All values below are estimates from a machine-learned model of what the named method would give, not calculations or measurements. Some random noise has been added.

System: interstitial O held at a dopant-vacancy complex of composition Mg2V in Ge (remark: all defects neutral); functional: surrogate HSE06; stepwise interstitial binding energy: 2.9 eV.
For the Ca_Ge-O_Si complex in zinc blende GeSi (ordered mixed crystal), we find the surrogate HSE06 binding energy (positive if they attract) (between neutral defects) to be about 3.45 eV.
Modelling a Ru interstitial defect paired with a Sc interstitial defect in silicon with surrogate HSE06, one finds that the pairing energy for neutral pair from neutral constituents (positive = bound) is 1.24 eV.
Our surrogate HSE06 estimate of the vacancy-dopant cluster binding energy (amount by which the neutral cluster lies below all its isolated neutral parts) for the SB3V cluster in diamond cubic Si is 5.2 eV.
With surrogate HSE06, the binding energy (positive if they attract) (between neutral defects) for substitutional Ga adjacent to substitutional Sc in diamond cubic silicon is about 0.79 eV.
The entry for a B–Ti defect pair (B_Si–Tiᵢ) in Si records the surrogate HSE06 pair binding energy (energy released on pairing) for neutral pair from neutral constituents as about 1.71 eV.
What does surrogate HSE06 give for the total binding energy (energy released on assembling the neutral cluster from isolated neutral defects) of the Bi3InV complex in diamond-cubic Ge? 5.3 eV.
